Surrogate-model predictions

zinc-blende ZnS, Hf interstitial with charge +4
functional: surrogate HSE06
rate-limiting migration barrier: 1.83 eV

MgO, interstitially diffusing B in the +1 charge state, rock-salt
functional: ML-estimated HSE06
kinetic barrier to long-range diffusion: 1.73 eV

GaP in F-43m, S migration by the interstitial mechanism, zinc-blende, charge +2
functional: surrogate HSE06
hopping barrier for long-range diffusion: 1.6 eV

LiTaO3 in R3c, Sn interstitial in charge state +4, rhombohedral
functional: ML-predicted HSE06
energy barrier for diffusion (excluding formation): 3.09 eV

rhombohedral YOF, substitutional Ta on the Y sublattice diffusing with a Y vacancy in the -2 charge state
functional: ML-HSE06
energy barrier for diffusion (excluding formation): 3.15 eV

zinc-blende GaAs, As-site C with an adjacent As vacancy in the +2 charge state
functional: ML-predicted r2SCAN
migration enthalpy: 2.27 eV

CoSi2, Zn_Si bound to a nearest-neighbour Si vacancy, fluorite-type
functional: ML-r2SCAN
migration barrier: 1.84 eV

Al2O3 in C2/m, 0 state of Se(i), θ-phase
functional: estimated HSE06
migration energy: 0.25 eV

LaAlO3, Hf interstitial carrying total charge +2, rhombohedral
functional: surrogate HSE06
migration barrier: 1.64 eV

ZrSiO4 in I41/amd, As_O bound to a nearest-neighbour O vacancy carrying total charge -1, zircon-type
functional: ML-predicted r2SCAN
migration barrier: 3.94 eV

TiSi2, Au on Si moving with a neighbouring V_Si, C54
functional: surrogate r2SCAN
energy barrier for diffusion (excluding formation): 1.27 eV

GaN, interstitial As atom with charge +1, wurtzite
functional: ML-estimated r2SCAN
rate-limiting migration barrier: 1.08 eV